- Hf5Ta5Ga2Cu2B4 (Pm): ML-r²SCAN lowest plasmon frequency 19.3 eV
- Ca2Cu4ZnGa3 (P-4m2): ML-r²SCAN lowest plasmon frequency 12.5 eV
- Y3TiAl8 (R3m): ML-r²SCAN lowest plasmon frequency 14.8 eV
- RuP (Pnma): ML-r²SCAN lowest plasmon frequency 23.6 eV
- NiPtZn3 (C2/c): ML-r²SCAN lowest plasmon frequency 13.8 eV
- Ti4NiN2 (Cmcm): ML-r²SCAN lowest plasmon frequency 14.5 eV
- Ti5WB9 (Cmcm): ML-r²SCAN lowest plasmon frequency 23.0 eV
- Sr6La2ScGaAu4 (P2_1/m): ML-r²SCAN lowest plasmon frequency 9.6 eV
- NbPdCuGa (F-43m): ML-r²SCAN lowest plasmon frequency 15.2 eV
- Ba6Zr7MnRh3 (P3m1): ML-r²SCAN lowest plasmon frequency 9.5 eV
- Ti2U3C2 (Cmmm): ML-r²SCAN lowest plasmon frequency 16.5 eV
- Ta3WCr8 (Immm): ML-r²SCAN lowest plasmon frequency 13.9 eV